Source of all values: a machine-learned model estimating the named method's output, not calculations or measurements. Some random noise has been added.

The ML-estimated r²SCAN result for the segregation energy (energy change on moving the dopant from inside the semiconductor to its most stable interface site) of substitutional Ge on the Si site at an interface site in the Er$_3$Si$_5$/Si(110) stack (remark: an idealized interface) is -0.13 eV.
Evaluating the dopant segregation energy (positive if the dopant prefers the semiconductor interior to every interface site) for one Co atom in an interstitial position at the interface of YS on SiGe(001) (remark: an idealized interface) with ML-estimated r²SCAN gives -1.2 eV.
Here the interfacial dopant segregation energy for an interstitial Pd atom where PtGe meets Si(111) (remark: an idealized interface) is given by ML-estimated r²SCAN as -1.3 eV.
For the Al interstitial sitting between the NbNi$_3$ film and the Si(111) surface (remark: an idealized interface), we find the ML-estimated r²SCAN interfacial segregation energy (energy at the preferred interface site, taking the semiconductor interior as zero) to be -2.7 eV.
Estimated segregation energy (dopant energy at the best interface site minus that inside the semiconductor) for a single Pt interstitial at the NiGe (MnP type)/Si(111) interface (remark: an idealized interface) (ML-estimated r²SCAN): -2.03 eV.
If you need the dopant segregation energy (best interface site relative to the semiconductor interior, negative if the interface is preferred) for substitutional S at an interface site in the amorphous SnO$_2$/Si(001) stack (remark: an idealized interface; a learned potential made the glass), ML-estimated r²SCAN gives -2.1 eV.
Our ML-estimated r²SCAN estimate of the solute segregation energy (energy with the dopant at its preferred interface site less that with it in the semiconductor) for an extra Mn atom between lattice sites in the interfacial region of HfGe (FeB type)/Si(001) (remark: an idealized interface) is about -2.95 eV.
